Predictions of a model fitted to DFT for known or invented materials (not first-principles results).

Within ML-hybrid DFT (HSE06), AgNaP2S6 [P63/m] is found to have a predicted E_g of 2.90 eV.

Within ML-hybrid DFT (HSE06), Be2CON2 [P63/mmc] is found to have a predicted E_g of 4.20 eV.